Rough figures, taken from calculations and perturbed at random

Task: estimate the approximate hybrid DFT (HSE06) result for Sr on Hf's site next to a vacancy of O in monoclinic HfO2 [P21/c].
Answer: complex binding energy for Fermi level at the conduction band minimum (energy cost of separating the pair) -0.23 eV